Estimates, from a fitted model

Columns: ML-estimated C_44 [GPa]; ML-estimated coefficient of linear thermal expansion [10⁻⁶/K]
Mo5BPt2 (I4/mcm): 100 7.9
Sr$_{0.75}$Pb$_{0.25}$F$_{2}$: 31 20.5
Kr$_{0.5}$V$_{0.5}$: 30 23.7
K3LiErCl7: 10 34.4
MnSi$_{4}$ (P6$_{3}$/mmc): 110 9.8
Tm$_{0.75}$Gd$_{0.25}$Zn: 45 14.1
Cl3LuO12: 13 32.3
VMoW: 90 6.0
Eu$_{3}$Mg$_{3}$Fe$_{6}$As$_{8}$: 31 14.1
K$_{2}$GeO$_{4}$: 14 22.1
Ti$_{3}$In: 49 10.9
YFe$_{2}$B$_{2}$C: 75 9.1
CrBSb$_{2}$: 52 9.5
STe: 22 27.9
Cs$_{2}$LaAgCl$_{6}$: 6.4 24.2
InSn$_{6}$As$_{9}$: 31 14.0
PrFeSn: 32 13.6
Na$_{3}$Sb$_{7}$: 13 23.4
BaSr$_{4}$Ge$_{3}$: 21 17.2
Sm0.05Y0.95: 25 9.8
CrCuHf: 70 10.2
IrVO$_{4}$: 100 5.2
Cs$_{2}$CrCoSbCl$_{7}$: 7.8 25.6
Co3Pd2: 90 14.9